These calculated values have been blurred a little, so none is exact

{"compound": "m-HfO2", "system": "strontium-for-hafnium substitution neighboring a titanium-for-hafnium substitution", "method": "approximate HSE06", "E(2-/3-) - E_VBM [eV]": 4.31}